# Approximate values from a learned model for possibly hypothetical materials (not first-principles results)

Crystal; Space group; Functional; Interband part of Im ε(ω) at a photon energy of 1.25 eV
CaMg4Sn2; Pmm2; ML-DFT (r2SCAN); 25
Au4Ca2CuGe3; P-4m2; ML-DFT (r2SCAN); 18
AuNi6Zn; P4/mmm; ML-DFT (r2SCAN); 33
P2TiW; P-3m1; ML-DFT (r2SCAN); 33